Surrogate-model predictions

Calculations on Sc on Hf's site next to interstitial Fe in monoclinic HfO2 (space group P21/c) with ML-estimated DFT-HSE06 yield a binding energy (positive if they attract) (Sc_Hf(-1) + Fe_i(+4) → Sc_Hf–Fe_i(+3)) of 1.48 eV. With estimated DFT-HSE06, we obtain for the complex formed by a copper interstitial defect and a fluorine interstitial defect (Cu_i–F_i) in Si-I a binding energy (positive if they attract) (Cu_i(+1) + F_i(+1) → Cu_i–F_i(+2)) of -0.2 eV. With estimated DFT-HSE06, we obtain for Ag on Si's site next to B on Si's site in alpha-quartz SiO2 (space group P3221) (remark: shallow levels aren't counted) a transition level below conduction band (0/-1) of 6.09 eV. With surrogate DFT-HSE06, we obtain for the complex formed by a vacancy and a carbon interstitial defect (v_Ge–C_i) in Ge-I (remark: shallow levels aren't counted) a transition level above valence band (-1/-2) of 0.52 eV. Calculations on interstitial titanium (Ti_i) diffusion in zinc-blende GaSb (neutral) with ML-estimated DFT-r2SCAN yield a migration barrier of 0.95 eV. Calculations on the complex formed by gallium at the lanthanum position and silicon at the lanthanum position (Ga_La–Si_La) in hexagonal La2O3 (space group P-3m1) with surrogate DFT-HSE06 yield a binding energy (positive if they attract) (Ga_La(-2) + Si_La(+1) → Ga_La–Si_La(-1)) of 0.65 eV. With ML-predicted DFT-HSE06, we obtain for the complex formed by niobium at the zinc position and selenium at the oxygen position (Nb_Zn–Se_O) in GaInO4Zn (space group P2/m) (chemically ordered alloy) (remark: shallow levels aren't counted) a transition level below conduction band (+3/+2) of 0.87 eV. Calculations on Hf on Ga's site next to Mg on Ga's site in wurtzite GaN (space group P63mc) with surrogate DFT-HSE06 yield a binding energy (positive if they attract) (Hf_Ga(+1) + Mg_Ga(-1) → Hf_Ga–Mg_Ga(0)) of 0.54 eV. Calculations on interstitial palladium (Pd_i) diffusion in β-Ga2O3 (neutral) with ML-predicted DFT-HSE06 yield a migration barrier of 0.39 eV. With ML-predicted DFT-HSE06, we obtain for the complex formed by carbon at the oxygen position and zinc at the zirconium position (C_O–Zn_Zr) in monoclinic O2Zr (space group P2_1/c) a binding energy (positive if they attract) (C_O(+3) + Zn_Zr(-2) → C_O–Zn_Zr(+1)) of 2.82 eV. With estimated DFT-HSE06, we obtain for the complex formed by oxygen at the nitrogen position and zirconium at the boron position (O_N–Zr_B) in c-BN a binding energy (positive if they attract) (O_N(+1) + Zr_B(0) → O_N–Zr_B(+1)) of 1.33 eV. With ML-estimated DFT-HSE06, we obtain for the complex formed by a carbon self-interstitial and a nickel interstitial defect (C_i–Ni_i) in 4H-CSi (remark: shallow levels aren't counted) a transition level above valence band (+1/0) of 1.36 eV. With surrogate DFT-HSE06, we obtain for As on Si's site next to Si on N's site in β-Si3N4 (space group P63/m) a binding energy (positive if they attract) (As_Si(-1) + Si_N(-1) → As_Si–Si_N(-2)) of 2.62 eV. Calculations on the complex formed by lithium at the aluminum position and an iron interstitial defect (Li_Al–Fe_i) in w-AlN with ML-estimated DFT-HSE06 yield a binding energy (positive if they attract) (Li_Al(-2) + Fe_i(0) → Li_Al–Fe_i(-2)) of 0.59 eV. With ML-predicted DFT-HSE06, we obtain for the complex formed by lithium at the aluminum position and silicon at the aluminum position (Li_Al–Si_Al) in alpha-Al2O3 (space group R-3c) (remark: shallow levels aren't counted) a transition level above valence band (+1/0) of 0.88 eV. Calculations on Ti on Zr's site next to Zn on Si's site in ZrSiO4 (space group I41/amd) with surrogate DFT-HSE06 yield a binding energy (positive if they attract) (Ti_Zr(-1) + Zn_Si(-2) → Ti_Zr–Zn_Si(-3)) of -0.51 eV. With surrogate DFT-HSE06, we obtain for the complex formed by cadmium at the magnesium position and a missing oxygen atom (Cd_Mg–v_O) in B1 MgO a binding energy (positive if they attract) (Cd_Mg(0) + v_O(+2) → Cd_Mg–v_O(+2)) of 0.36 eV. Calculations on the complex formed by aluminum at the hafnium position and zinc at the zirconium position (Al_Hf–Zn_Zr) in ordered Hf0.5Zr0.5O2 (space group Pc) (chemically ordered alloy) with ML-estimated DFT-HSE06 (remark: shallow levels aren't counted) yield a transition level above valence band (-3/-5) of 5.54 eV. With ML-DFT-HSE06, we obtain for v_Be-mediated Ge_Be diffusion in wurtzite BeO (neutral) a migration barrier of 2.34 eV. With ML-DFT-HSE06, we obtain for Y on In's site next to interstitial Ni in zinc-blende InP (space group F-43m) a binding energy (positive if they attract) (Y_In(0) + Ni_i(+2) → Y_In–Ni_i(+2)) of 0.13 eV. Calculations on C on O's site next to Zr on Sn's site in rutile SnO2 (space group P42/mnm) with estimated DFT-HSE06 (remark: shallow levels aren't counted) yield a transition level above valence band (+2/-1) of 2.7 eV. With surrogate DFT-HSE06, we obtain for the complex formed by sodium at the cadmium position and a nickel interstitial defect (Na_Cd–Ni_i) in zinc-blende CdTe (space group F-43m) (remark: shallow levels aren't counted) a transition level above valence band (0/-1) of 0.88 eV. With ML-DFT-HSE06, we obtain for the complex formed by a cobalt interstitial defect and a cobalt interstitial defect (Co_i–Co_i) in tetragonal O3SrTi (space group I4/mcm) (remark: shallow levels aren't counted) a transition level above valence band (+3/+2) of 2.02 eV. Calculations on F migration by the vacancy mechanism in TiSi2 (space group Fddd) (C54, on Ti's site, paired with a vacancy of Ti) with ML-predicted DFT-r2SCAN yield a migration barrier of 3.59 eV. Calculations on the complex formed by copper at the hafnium position and a cobalt interstitial defect (Cu_Hf–Co_i) in HfO4Si (space group I4_1/amd) with ML-estimated DFT-HSE06 yield a binding energy (positive if they attract) (Cu_Hf(-2) + Co_i(+2) → Cu_Hf–Co_i(0)) of 3.34 eV. Calculations on interstitial Cu next to interstitial Cu in zinc-blende SiGe (space group F-43m) (an ordered alloy) with surrogate DFT-HSE06 (remark: shallow levels aren't counted) yield a transition level above valence band (+2/0) of 0.51 eV. Calculations on Ta on Ga's site next to Te on As's site in zinc-blende GaAs (space group F-43m) with ML-DFT-HSE06 (remark: shallow levels aren't counted) yield a transition level above valence band (+2/+1) of 0.4 eV. Calculations on the complex formed by germanium at the molybdenum position and oxygen at the sulfur position (Ge_Mo–O_S) in 2H-MoS2 with surrogate DFT-HSE06 yield a binding energy (positive if they attract) (Fermi level at the valence band's top) of 0.12 eV. Calculations on Ag on In's site next to Fe on Ga's site in CuAu-I ordered InGaAs2 (space group P-4m2) (an ordered alloy) with ML-estimated DFT-HSE06 (remark: shallow levels aren't counted) yield a transition level above valence band (0/-1) of 0.15 eV. With ML-DFT-r2SCAN, we obtain for interstitial helium (He_i) diffusion in fcc Ir a migration barrier of 0.37 eV. With estimated DFT-HSE06, we obtain for the complex formed by germanium at the zinc position and magnesium at the zinc position (Ge_Zn–Mg_Zn) in wurtzite OZn a binding energy (positive if they attract) (Ge_Zn(+2) + Mg_Zn(0) → Ge_Zn–Mg_Zn(+2)) of 0 eV. With ML-predicted DFT-HSE06, we obtain for Ta on Si's site next to a vacancy of O in Si2N2O (space group Cmc21) (remark: shallow levels aren't counted) a transition level above valence band (+1/0) of 3.52 eV.